crystal & space group & theory & highest longitudinal piezoelectric charge constant d [pC/N] \\
\hline
Ca$_4$SbPO & No. 107 & ML-DFT-r2SCAN & 7.7 \\
Zr3SnO8 & P-43m & ML-DFT-r2SCAN & 35.7 \\
MgGaON & No. 29 & ML-DFT-r2SCAN & 6.9 \\
Li$_4$Be$_3$Cu$_2$Sn$_2$GeS$_{12}$ & No. 82 & ML-DFT-r2SCAN & 2.4 \\
AlTe (aluminum monotelluride) & No. 187 & ML-r²SCAN+rVV10 and r²SCAN & 1.5 \\
MgGaCrO$_4$ & No. 91 & ML-r²SCAN+U and HSE06 & 0.0 \\
ZnSn(SO4)3 & R3c & ML-DFT-r2SCAN & 3.2 \\
CaTi(SeO$_4$)$_3$ & No. 161 & ML-DFT-r2SCAN & 4.1 \\
YSc$_2$Cr$_2$C$_3$O$_{12}$ & No. 146 & ML-r²SCAN+U and HSE06 & 5.4 \\
Fe$_4$Cu$_6$As$_5$S$_{15}$ & No. 8 & ML-r²SCAN+rVV10 and r²SCAN & 2.1 \\
ScYO3 & C2 & ML-DFT-r2SCAN & 0.8 \\
O$_3$P$_{11}$ & No. 8 & ML-DFT-r2SCAN & 6.3 \\
Ga$_2$CO & No. 115 & ML-DFT-r2SCAN & 2.8 \\
Y3MnGaO7 & P63 & ML-r²SCAN and HSE06 & 4.5 \\
Ti$_3$Al$_2$Zn$_2$O$_{11}$ & No. 143 & ML-DFT-r2SCAN & 3.3 \\
BaLaZnTaO$_6$ & No. 4 & ML-DFT-r2SCAN & 5.3 \\
Ba$_2$CdAsP & No. 36 & ML-r²SCAN+rVV10 and r²SCAN & 15.1 \\
LiAl$_2$NbN$_4$ & No. 4 & ML-DFT-r2SCAN & 9.1 \\
lithium formate monohydrate (CH$_3$LiO$_3$) & - & ML-r²SCAN+rVV10 and r²SCAN & 8.9 \\
Ca2Ga16Ge9O44 & R3 & ML-DFT-r2SCAN & 2.8 \\
ZnTcO$_3$ & No. 161 & ML-DFT-r2SCAN & 7.0 \\
Ba$_7$Cl$_2$F$_{12}$ & No. 174 & ML-DFT-r2SCAN & 4.6 \\
YBiV$_2$O$_8$ & No. 119 & ML-DFT-r2SCAN & 2.0 \\
GdBiV2O8 & I-4m2 & ML-DFT-r2SCAN & 2.8 \\
AlS (aluminum monosulfide) & No. 187 & ML-r²SCAN+rVV10 and r²SCAN & 1.8 \\
Sr$_6$Ta$_7$Al$_3$Ge$_2$O$_{32}$ & No. 1 & ML-DFT-r2SCAN & 6.1 \\
BiSnF$_7$ & No. 4 & ML-DFT-r2SCAN & 4.2 \\
Ba$_7$Br$_2$F$_{12}$ & No. 174 & ML-DFT-r2SCAN & 4.5 \\
Dy$_2$Cu$_2$GeO$_7$ & No. 113 & ML-DFT-r2SCAN & 2.1 \\
PtMgV$_4$O$_{12}$ & No. 1 & ML-r²SCAN+U and HSE06 & 4.9 \\
Cd$_5$OSe$_4$ & No. 119 & ML-DFT-r2SCAN & 9.0 \\